Estimates for ideal, clean interfaces

Crystal, Theory, Remark, W_sep [J/m2]
I4/mmm Pt2Si(101) on P63/mmc Tc(0001), surrogate r²SCAN+rVV10, -, 3.53
ZrSi(001) (Cmcm)/CsAuCl3(112) (I4/mmm), surrogate r²SCAN+rVV10, this method failed a lab check: work of separation, 2.1
ScPt(111) (Pm-3m)/OsAl2(101) (I4/mmm), surrogate r²SCAN+rVV10, this method failed a lab check: work of separation, 3.58
Im-3m Li(111) on R-3m Ba3As2O8(0001), surrogate r²SCAN+rVV10, this method failed a lab check: work of separation, 0.75
HoTe(100) (Fm-3m)/CaNb2O4(100) (Pbcm), surrogate r²SCAN+rVV10, this method failed a lab check: work of separation, 1.11
BaNb4O6(100) (P4/mmm)/MgAl2O4(100) (Fd-3m), surrogate r²SCAN+rVV10, this method failed a lab check: work of separation, 2.09
BaS(100) (Fm-3m)/Li2Te(110) (Fm-3m), surrogate r²SCAN+rVV10, -, 0.58
MoSi2(101) (I4/mmm)/HfSiO4(100) (I4_1/amd), surrogate r²SCAN+rVV10, this method failed a lab check: work of separation, 1.06
P63/mmc Ti2GaN(10-11) on Fm-3m MgSe(100), surrogate r²SCAN+rVV10, this method failed a lab check: work of separation, 1.01
Fm-3m YP(100) on Im-3m Ta(110), surrogate r²SCAN+rVV10, -, 2.71
Pt3Te4(0001) (R-3m)/Al(111) (Fm-3m), surrogate r²SCAN+rVV10, -, 0.78
TaB2(10-11) (P6/mmm)/AlAs(110) (F-43m), surrogate r²SCAN+rVV10, this method failed a lab check: work of separation, 1.43
ScGe(001) (Cmcm)/TmMg(100) (Pm-3m), surrogate r²SCAN+rVV10, -, 2.35
Ti(0001)/Ni2Si(101) stack, surrogate r²SCAN+rVV10, "this method has passed no lab check, and failed one on pairs that react", 4.69
Hf2S(10-12) (P6_3/mmc)/Ta2Ni(110) (I4/mcm), surrogate r²SCAN+rVV10, -, 4.2
Ti8C5(0001) (R-3m)/Te2O5(001) (P2_1), surrogate r²SCAN+rVV10, this method failed a lab check: work of separation, 4.19
R-3m PtTe(0001) on Fm-3m LaBi(100), surrogate r²SCAN+rVV10, -, 0.77
TiAlN2(001) (P4/mmm) [rock salt (100)]/NdTe(100) (Fm-3m), surrogate r²SCAN+rVV10, -, 1.06
Cu(110) (Fm-3m)/Y2O3(110) (Ia-3), surrogate r²SCAN+rVV10, this method failed a lab check: work of separation, 1.74
Im-3 IrP3(100) on P4mm BaTiO3(100), surrogate r²SCAN+rVV10, -, 1.14
LuIr2(111) (Fd-3m)/CdZnTe2(001) (P-4m2) [zincblende (100)], surrogate r²SCAN+rVV10, this method failed a lab check: work of separation, 1.94
I4/mcm W2B(001) on Fdd2 Y3Ge5(011), surrogate r²SCAN+rVV10, -, 4.17
YCu5(0001) (P6/mmm)/VTc(111) (Pm-3m), surrogate r²SCAN+rVV10, -, 3.54
P63/mmc Pt2B(0001) on Pm-3m TmAu(111), surrogate r²SCAN+rVV10, -, 3.6
ZnGa2O4(100) (Fd-3m)/ZrCoBi(100) (F-43m), surrogate r²SCAN+rVV10, -, 2.36
SrSn(001) (Cmcm)/Ti2InN(0001) (P6_3/mmc), surrogate r²SCAN+rVV10, -, 2.1
V8N(100) (P4_2/mnm)/Mo3B2(100) (P4/mbm), surrogate r²SCAN+rVV10, -, 5.73
Fm-3m MgO(100) on P42/mnm FeF2(001), surrogate r²SCAN+rVV10, -, 1.25
Tl(10-11) (P6_3/mmc)/BaO2(110) (I4/mmm), surrogate r²SCAN+rVV10, this method failed a lab check: work of separation, 0.43
TaSi2(0001) (P6_422)/BaBr2(001) (Pnma), surrogate r²SCAN+rVV10, this method failed a lab check: work of separation, 1.03
Co(0001) (P6_3/mmc)/NaN3(11-20) (R-3m), surrogate r²SCAN+rVV10, this method failed a lab check: work of separation, 0.53
TaB(010) (Cmcm)/CdTe(110) (F-43m), surrogate r²SCAN+rVV10, this method failed a lab check: work of separation, 2.21